Estimated by a model fitted to DFT

Compound & Functional & Work of separation [J/m^2] \\
\hline
Pbcn V2C(010) on P-31c Ti6O(0001) & ML-r²SCAN+rVV10 & 5.06 \\
I4/mmm WSi2(101) on P4/mmm BaNb4O6(001) & ML-r²SCAN+rVV10 & 1.57 \\
Ag(100) with a TmTl(100) overlayer & ML-r²SCAN+rVV10 & 2.33 \\
LiPd(10-10) with a GdSb(100) overlayer & ML-r²SCAN+rVV10 & 2.3 \\